Approximate values from a learned model for real and hypothetical materials:

When an AlN(10-10) (P6<sub>3</sub>mc)/Sr<sub>3</sub>Ti<sub>2</sub>O<sub>7</sub>(001) (I4/mmm) stack, lattice match 2 is calculated with ML-r2SCAN+rVV10 (remark: this method failed a lab check), the work of separation W<sub>sep</sub> is 1.77 J m-2.